# Properties predicted by machine learning for materials that may not exist (not calculations)

[ML-r²SCAN] Nb2RhAl4Ge2 (space group I4/mmm): bulk resistivity at room temperature = 28 micro-ohm cm
[ML-r²SCAN] Be/β-Ga2O3(001) stack: interfacial energy = -2.8 J m-2
[ML-r2SCAN with HSE06's shift] amorphous Si95B5 oxynitride with 71% N (remark: a learned potential made the glass; this method failed a lab check): predicted optical band gap E_g from the Tauc plot = 4.8 eV
[an ML model of the study of adsorption in HSE06+D4 (starting from r2SCAN+rVV10's structures)] hafnium(IV) carbide (HfC) (space group C2/m), (20-1) surface: adsorption energy E_ads of CO calculated using HSE06 with the D4 dispersion correction = -1.5 eV
[ML-r2SCAN+U] Mn2Cr3CoNi5O16 (space group P-1): conduction-band effective mass = 3 m_0
[ML-r2SCAN+rVV10] amorphous Sb0.38Te0.42S0.2 (remark: a learned potential made the glass): modulus of elasticity = 21 GPa
[ML-r2SCAN+U] dititanium trisulfide (Ti2S3) (space group Pbca): effective hole mass = 1.5 m_0
[ML-r²SCAN] CaNb(PO4)2 (space group C2/m): effective hole mass = 18 m_0